Rough figures, taken from calculations and perturbed at random

monoclinic ZrO2, vacancy of O next to a vacancy of O / approximate HSE06 (remark: at or just beyond a band edge in HSE06) / ε(-2/-3) referenced to the valence band edge 5.64 eV
wurtzite AlN, Ti at a site normally held by Al adjacent to the Si-on-Al substitution / approximate HSE06 / transition level for +1/0 relative to the VBM 4.24 eV
monoclinic HfO2, Cu interstitial as a nearest neighbour of Y occupying one Hf site / approximate HSE06 / transition level above valence band (0/-2) 5.07 eV
wurtzite GaN, 1NN complex of Fe substituting for Ga with Be on the Ga sublattice / approximate HSE06 / transition level above valence band (+1/0) -0.23 eV
InGaZnO4 (P2/m), 1NN complex of the In vacancy with Si on the Ga sublattice, an ordered alloy / approximate HSE06 (remark: Si_Ga–v_In(+1) can rearrange into a lower defect; the host may rearrange around Si_Ga–v_In(+1); Si_Ga–v_In can rearrange into a lower defect) / transition level above valence band (+1/-1) 0.44 eV
diamond, complex of As substituting for C and S in place of one C atom / approximate HSE06 (remark: As_C–S_C(+1) has rearranged away from the named sites; the host may rearrange around As_C–S_C(+1)) / E(+2/+1) − E_VBM 1.9 eV
HfZrO4 (Pc), magnesium replacing a hafnium atom paired with yttrium replacing a zirconium atom, an ordered alloy / approximate HSE06 (remark: the host may rearrange around Mg_Hf–Y_Zr(0)) / ε(0/-1) referenced to the valence band edge 1.26 eV
fluorite CaF2, La on Ca's site / approximate HSE06 / transition level above valence band (+1/0) 8.22 eV
diamond cubic Si (Fd-3m), As on the Si sublattice in the first coordination shell of a single C interstitial / approximate HSE06 / 0/-1 level, VBM-referenced 0.94 eV
CuAu-I ordered InGaAs2 (P-4m2), V_As-V_In pair, an ordered alloy / approximate HSE06 / transition level above valence band (+1/0) 0.14 eV
litharge-type SnO, O vacancy / approximate HSE06 / transition level for +2/0 relative to the VBM 0.44 eV
zinc-blende GaP (F-43m), nearest-neighbour configuration of a single Ga vacancy and a single Cd atom replacing Ga / approximate HSE06 (remark: Cd_Ga–v_Ga can rearrange into a lower defect) / transition level above valence band (-3/-4) 1.39 eV
β-Ga2O3, nearest-neighbor pair of a N atom occupying an O site and substitutional Li on the Ga sublattice / approximate HSE06 / (0/-2) level measured from the valence band maximum 2.42 eV
wurtzite ZnO, nearest-neighbor pair of nitrogen in place of one oxygen atom and a gallium atom occupying a zinc site / approximate HSE06 / +1/0 thermodynamic level (from VBM) 0.68 eV
rhombohedral LaAlO3, Hf_Al-V_O pair / approximate HSE06 / +3/+2 level relative to the VBM 2.82 eV
A-La2O3, substitutional Al on the La site with substitutional Al on the La site as its nearest neighbour / approximate HSE06 (remark: some electrons of Al_La–Al_La(-2) may be the host's own) / energy of the 0/-2 transition above the valence band top 4.8 eV
cubic BAs (F-43m), B monovacancy and the V_As defect on neighbouring sites / approximate HSE06 (remark: v_As–v_B can rearrange into a lower defect) / ε(+1/0) − E_V -0.02 eV
alpha-quartz SiO2 (P3221), nearest-neighbor pair of a V_Si vacancy and phosphorus at a silicon site / approximate HSE06 (remark: P_Si–v_Si(+1) may not be converged) / thermodynamic charge transition level (+1/0) from the valence band 1.98 eV
β-Si3N4, vacant silicon site beside a carbon atom occupying a silicon site / approximate HSE06 (remark: the host may rearrange around C_Si–v_Si(-1); the host may rearrange around C_Si–v_Si(-2); C_Si–v_Si can rearrange into a lower defect) / -1/-2 level, VBM-referenced 1.82 eV
4H-SiC, As on Si's site next to N on C's site / approximate HSE06 / transition level above valence band (+1/0) 2.06 eV
bromellite (BeO), 1NN complex of F at a site normally held by O with a vacancy on the O sublattice / approximate HSE06 (remark: F_O–v_O(-2) has rearranged away from the named sites) / -1/-2 level relative to the VBM 8.41 eV
α-Al2O3, Hf atom occupying an Al site / approximate HSE06 / energy of the +1/0 transition above the valence band top 6.23 eV
bulk 2H-MoS2, C substituting for S / approximate HSE06 / transition level above valence band (-1/-2) 1.49 eV
zinc-blende InP, O_P-O_P pair / approximate HSE06 / thermodynamic +2/0 level above the valence band 0.84 eV